A fitted model's guesses for known or invented materials.

At the ML-r²SCAN+rVV10 level, COPF6 (P1) shows a compression modulus of 13.0 GPa.
According to ML-r²SCAN, Ba7AgB6O18 (P-1) has a conduction-band effective mass of 7.3 mₑ.
At the ML-r²SCAN level, amorphous Si66Al23Y11 oxynitride with 36% N (remark: a learned potential made the glass) shows a predicted band gap Eg including band-tail states of 3.54 eV.
According to ML-HSE06 + SOC, AlAs1−xPx (x = 0.1875)/InxAl1−xAs (x = 0.4375) on InP(001) (remark: this method failed a lab check) has a hole barrier from AlAs0.8125P0.1875 into In0.4375Al0.5625As of -0.12 eV.
At the ML-HSE06 + SOC level, In0.4375Al0.1875Ga0.375As0.5Sb0.5/GaSb on InAs(110) (remark: this method failed a lab check) shows a hole barrier from In0.4375Al0.1875Ga0.375As0.5Sb0.5 into GaSb of -0.37 eV.
At the ML-r²SCAN+rVV10 with HSE06 band edges level, AlNbO4(001) with a SrAl4O7(100) overlayer shows a hole barrier from SrAl4O7 into AlNbO4 of 0.84 eV.
According to ML-HSE06, Sr2SiO4 (Fddd) has a predicted bandgap energy of 5.54 eV.
At the ML-r²SCAN+rVV10 level, rock salt-structured HfC(110) covered by Pt(111) (remark: this method failed a lab check) shows a W_sep of 4.97 J/m^2.
According to ML-r²SCAN, a neutral vacant Li site (Va_Li) in Mg3Li2CN4 (P2_1/c) (Li-rich) has a defect formation enthalpy ΔHf of 2.92 eV.
At the ML-r²SCAN level, Tl3NSO3 (R3c) (remark: without LO-TO splitting) shows an ω_max(Γ) of 1266 cm^-1.
According to ML-r²SCAN+rVV10, 90.7CaO·9.3Lu2O3 glass (remark: a learned potential made the glass) has an E_form of -3.10 eV atom⁻¹.
At the ML-r²SCAN+rVV10 level, a fcc Ge(111) slab shows a work function φ of 4.74 eV.
According to an ML model of a dielectric-dependent hybrid + SOC, SrGeO3/BiAl0.25Sc0.75O3 on NaSbO3(001) (remark: this method failed a lab check) has an electron barrier from SrGeO3 into BiAl0.25Sc0.75O3 of 1.88 eV.
According to ML-r²SCAN+rVV10 with HSE06 band edges, an Ag(110)/skutterudite RhSb3(110) stack, coincidence cell 3 (remark: this method failed a lab check) has an electron injection barrier of 0.57 eV.
According to ML-r²SCAN, CoAl deposited on 4H-SiC(000-1) has an interfacial energy per unit area (γ_int) of 1.69 J/m^2.
At the ML-r²SCAN+rVV10 with HSE06 band edges level, a VN(100)/SiSe2(010) stack (remark: this method failed a lab check) shows an electron injection barrier of 0.19 eV.